Values estimated by a neural network for real and hypothetical materials

We ran ML-DD-RSH-CAM on N on O's site in BiCuW2O8 (space group P-1) (remark: further charges may be stable) and found that its transition level above valence band (0/-1) is 1.54 eV.